Calculated results with some random noise added

With approximate DFT-r2SCAN, we obtain for vacancy-assisted diffusion of substitutional N on Si sites in 4H-silicon carbide (charge state -2, unpaired electrons: 1) a migration barrier within the (0 0 1) plane of 5.89 eV.
With approximate DFT-HSE06, we obtain for Si on Hf's site next to Y on Hf's site in HfO2 (Pca21) a binding energy (energy released on pairing) for Si<sub>Hf</sub> (q = -2) + Y<sub>Hf</sub> (q = -1) -> (Si<sub>Hf</sub>-Y<sub>Hf</sub>) (q = -3) of -0.3 eV.
Calculations on a complex of a C-on-Si substitution and a missing Si atom (C<sub>Si</sub>–V<sub>Si</sub>) in alpha-quartz silica (P3<sub>2</sub>21, No. 154) with approximate DFT-HSE06 (remark: C_Si–v_Si(-2) has rearranged away from the named sites; the host may rearrange around C_Si–v_Si(-2); C_Si–v_Si(-2) may not be converged; C_Si–v_Si(-3) may not be converged; C_Si–v_Si can rearrange into a lower defect) yield a (3−/2−) charge transition level above the VBM of 5.68 eV.
Calculations on vacancy-assisted diffusion of substitutional Si on Ga sites in wurtzite gallium nitride (charge state -2) with approximate DFT-r2SCAN yield a migration barrier within the (0 0 1) plane of 4.01 eV.
With approximate DFT-HSE06, we obtain for Cu<sub>i</sub> diffusion in rutile germanium dioxide (charge state +2, unpaired electrons: 1) a migration barrier along [0 0 1] of 0.13 eV.
With approximate DFT-HSE06, we obtain for a complex of a Cl-on-O substitution and a H interstitial (Cl<sub>O</sub>–H<sub>i</sub>) in α-alumina (R-3c, No. 167) a binding energy (energy released on pairing) for Cl<sub>O</sub> (q = +1) + H<sub>i</sub> (q = +1) -> (Cl<sub>O</sub>-H<sub>i</sub>) (q = +2) of -0.02 eV.
With approximate DFT-HSE06, we obtain for a complex of a Cl-on-O substitution and a La-on-Zr substitution (Cl<sub>O</sub>–La<sub>Zr</sub>) in monoclinic zirconia (P2<sub>1</sub>/c, No. 14) a (2+/4+) charge transition level above the VBM of 0.36 eV.
Calculations on a complex of a C-on-N substitution and a Hf-on-Al substitution (C<sub>N</sub>–Hf<sub>Al</sub>) in w-aluminum nitride with approximate DFT-HSE06 yield a (0/+) charge transition level above the VBM of 0.31 eV.